{"compound": "Ba2Hg2TeS3", "space_group": "P-1", "system": "at 300 K", "method": "ML-r2SCAN+rVV10", "kL (no isotope scattering) [W m⁻¹ K⁻¹]": 0.65}
{"compound": "AgPd7Rb24Sn32", "space_group": "No. 59", "system": "temperature: 300", "method": "ML-DFT-r2SCAN", "direction-averaged phonon thermal conductivity of the isotopically pure crystal at 300 K from the Boltzmann transport equation with r2SCAN [W m⁻¹ K⁻¹]": 0.312}
{"compound": "BaKNbS4", "space_group": "No. 62", "system": "temperature: 300", "method": "ML-DFT-r2SCAN", "direction-averaged phonon thermal conductivity of the isotopically pure crystal at 300 K from the Boltzmann transport equation with r2SCAN [W m⁻¹ K⁻¹]": 0.44}
{"compound": "HfNiO12W3", "space_group": "No. 148", "method": "ML-DFT-r2SCAN", "direction-averaged phonon thermal conductivity of the isotopically pure crystal at 300 K from the Boltzmann transport equation with r2SCAN [W m⁻¹ K⁻¹]": 1.86}
{"compound": "CsLuMg6Se8", "space_group": "No. 166", "system": "temperature: 300", "method": "ML-DFT-r2SCAN", "direction-averaged phonon thermal conductivity of the isotopically pure crystal at 300 K from the Boltzmann transport equation with r2SCAN [W m⁻¹ K⁻¹]": 5.2}
{"compound": "GaLi3P2", "space_group": "No. 64", "method": "ML-DFT-r2SCAN", "direction-averaged phonon thermal conductivity of the isotopically pure crystal at 300 K from the Boltzmann transport equation with r2SCAN [W m⁻¹ K⁻¹]": 2.99}
{"compound": "BeGa2Se3Te", "space_group": "No. 1", "system": "T = 300 K", "method": "ML-r2SCAN+rVV10", "kL (no isotope scattering) [W m⁻¹ K⁻¹]": 10.7}
{"compound": "ordered Hg0.4Zn0.6Te", "space_group": "No. 5", "method": "ML-DFT-r2SCAN", "direction-averaged phonon thermal conductivity of the isotopically pure crystal at 300 K from the Boltzmann transport equation with r2SCAN [W m⁻¹ K⁻¹]": 1.32}
{"compound": "Gd3O3S", "space_group": "No. 148", "system": "T = 300 K", "method": "ML-DFT-r2SCAN", "kL (no isotope scattering) [W m⁻¹ K⁻¹]": 11.2}
{"compound": "CCs7I6N", "space_group": "No. 146", "system": "T = 300 K", "method": "ML-DFT-r2SCAN", "kL (no isotope scattering) [W m⁻¹ K⁻¹]": 0.292}
{"compound": "AlBiGa2O10Si2", "space_group": "No. 161", "system": "temperature: 300", "method": "ML-DFT-r2SCAN", "direction-averaged phonon thermal conductivity of the isotopically pure crystal at 300 K from the Boltzmann transport equation with r2SCAN [W m⁻¹ K⁻¹]": 4.7}
{"compound": "AlS7VY3", "space_group": "No. 11", "system": "T = 300 K", "method": "ML-DFT-r2SCAN", "kL (no isotope scattering) [W m⁻¹ K⁻¹]": 1.93}
{"compound": "Ba3HfS3Te2", "space_group": "No. 160", "method": "ML-DFT-r2SCAN", "direction-averaged phonon thermal conductivity of the isotopically pure crystal at 300 K from the Boltzmann transport equation with r2SCAN [W m⁻¹ K⁻¹]": 1.74}
{"compound": "HoY3O6", "space_group": "Ia-3", "system": "at 300 K", "method": "ML-r2SCAN+rVV10", "kL (no isotope scattering) [W m⁻¹ K⁻¹]": 11.9}
{"compound": "Rb4Se6SiSn", "space_group": "No. 19", "method": "ML-r2SCAN+rVV10", "direction-averaged phonon thermal conductivity of the isotopically pure crystal at 300 K from the Boltzmann transport equation with r2SCAN [W m⁻¹ K⁻¹]": 0.314}
{"compound": "As2CuO8V", "space_group": "No. 11", "system": "T = 300 K", "method": "ML-DFT-r2SCAN", "kL (no isotope scattering) [W m⁻¹ K⁻¹]": 5.1}
{"compound": "Lu2O5Zr", "space_group": "No. 14", "system": "T = 300 K", "method": "ML-r2SCAN+U", "kL (no isotope scattering) [W m⁻¹ K⁻¹]": 2.91}
{"compound": "LiAlTe2", "space_group": "I-42d", "method": "ML-DFT-r2SCAN", "direction-averaged phonon thermal conductivity of the isotopically pure crystal at 300 K from the Boltzmann transport equation with r2SCAN [W m⁻¹ K⁻¹]": 7.2}
{"compound": "Ag2HgNa21Se2Si7Te21", "space_group": "No. 8", "method": "ML-r2SCAN+rVV10", "direction-averaged phonon thermal conductivity of the isotopically pure crystal at 300 K from the Boltzmann transport equation with r2SCAN [W m⁻¹ K⁻¹]": 0.35}
{"compound": "Ag3Li4Lu8NaTe16", "space_group": "No. 81", "system": "T = 300 K", "method": "ML-DFT-r2SCAN", "kL (no isotope scattering) [W m⁻¹ K⁻¹]": 1.03}
{"compound": "AlBiO3", "space_group": "No. 36", "system": "T = 300 K", "method": "ML-DFT-r2SCAN", "kL (no isotope scattering) [W m⁻¹ K⁻¹]": 3.8}
{"compound": "Cr3MnS8V2", "space_group": "No. 8", "system": "T = 300 K", "method": "ML-r2SCAN+rVV10", "kL (no isotope scattering) [W m⁻¹ K⁻¹]": 7.7}
{"compound": "Ca4S2SeTe", "space_group": "No. 2", "method": "ML-DFT-r2SCAN", "direction-averaged phonon thermal conductivity of the isotopically pure crystal at 300 K from the Boltzmann transport equation with r2SCAN [W m⁻¹ K⁻¹]": 5.0}
{"compound": "C2N10Sr11", "space_group": "No. 136", "method": "ML-DFT-r2SCAN", "direction-averaged phonon thermal conductivity of the isotopically pure crystal at 300 K from the Boltzmann transport equation with r2SCAN [W m⁻¹ K⁻¹]": 1.10}
{"compound": "O8P2RaV", "space_group": "No. 12", "system": "T = 300 K", "method": "ML-r2SCAN+U", "kL (no isotope scattering) [W m⁻¹ K⁻¹]": 2.58}
{"compound": "CsMgPuSe3", "space_group": "P-3m1", "method": "ML-r2SCAN+rVV10", "direction-averaged phonon thermal conductivity of the isotopically pure crystal at 300 K from the Boltzmann transport equation with r2SCAN [W m⁻¹ K⁻¹]": 1.85}
{"compound": "NaGeNbO5", "space_group": "P21/c", "system": "at 300 K", "method": "ML-DFT-r2SCAN", "kL (no isotope scattering) [W m⁻¹ K⁻¹]": 2.47}
{"compound": "GdO6RhSr3", "space_group": "No. 147", "system": "T = 300 K", "method": "ML-DFT-r2SCAN", "kL (no isotope scattering) [W m⁻¹ K⁻¹]": 3.9}
{"compound": "AlGeTe3", "space_group": "No. 12", "system": "T = 300 K", "method": "ML-r2SCAN+rVV10", "kL (no isotope scattering) [W m⁻¹ K⁻¹]": 3.7}
{"compound": "Ag2S4SiSr", "space_group": "No. 23", "system": "T = 300 K", "method": "ML-r2SCAN+rVV10", "kL (no isotope scattering) [W m⁻¹ K⁻¹]": 0.95}
{"compound": "Ca3Ge2Mg", "space_group": "No. 26", "system": "T = 300 K", "method": "ML-DFT-r2SCAN", "kL (no isotope scattering) [W m⁻¹ K⁻¹]": 1.88}
{"compound": "Al2NbO5", "space_group": "No. 58", "system": "temperature: 300", "method": "ML-DFT-r2SCAN", "direction-averaged phonon thermal conductivity of the isotopically pure crystal at 300 K from the Boltzmann transport equation with r2SCAN [W m⁻¹ K⁻¹]": 9.0}